a-SiO$_{2}$/a-HfO$_{2}$ (oxide layer: 75% Ga + 25% Pr) | ML-r2SCAN meta-GGA (remark: a learned potential made the glass; this method failed a lab check; the HfO2 is largely crystalline) | ΔV$_{T}$ -0.135 V
amorphous SiO2/HfO2 with an oxide layer of 50% Nb and 50% Gd, at 10.9×10¹⁴ cations/cm² | ML-r2SCAN meta-GGA (remark: a learned potential made the glass; this method failed a lab check; the HfO2 is largely crystalline) | ΔV$_{T}$ -0.207 V
a-SiO$_{2}$/a-HfO$_{2}$ (oxide layer: 75% Y + 25% Ge) | ML-r2SCAN meta-GGA (remark: a learned potential made the glass; this method failed a lab check; the HfO2 is largely crystalline) | ΔV$_{T}$ -0.306 V
a-SiO$_{2}$/a-HfO$_{2}$ (oxide layer: 75% Pm + 25% U) | ML-r2SCAN meta-GGA (remark: a learned potential made the glass; this method failed a lab check; the HfO2 is largely crystalline) | ΔV$_{T}$ -0.365 V